{"compound": "In₀.₅Ga₀.₅As₀.₉₃₇₅Sb₀.₀₆₂₅/Mg₀.₃₁₂₅Hg₀.₆₈₇₅S, strained to MgS₀.₃₁₂₅Se₀.₆₈₇₅ (001)", "method": "ML-HSE06+SOC", "remark": "this method failed a lab check", "conduction band step from In₀.₅Ga₀.₅As₀.₉₃₇₅Sb₀.₀₆₂₅ to Hg₀.₆₈₇₅Mg₀.₃₁₂₅S [eV]": -0.35}
{"compound": "Ga₀.₃₇₅Al₀.₆₂₅Sb/InSb₀.₁₈₇₅P₀.₈₁₂₅, strained to GaSb (001)", "method": "ML-HSE06+SOC", "remark": "this method failed a lab check", "conduction band step from Al₀.₆₂₅Ga₀.₃₇₅Sb to InP₀.₈₁₂₅Sb₀.₁₈₇₅ [eV]": -1.00}
{"compound": "Ge(IO3)4", "space_group": "R-3", "method": "ML-r²SCAN+rVV10", "conduction-band effective mass [m₀]": 1.03}
{"compound": "Pd", "system": "isolated S impurity", "method": "ML-DFT-r2SCAN", "impurity solution energy relative to its pure element [eV]": 0.29}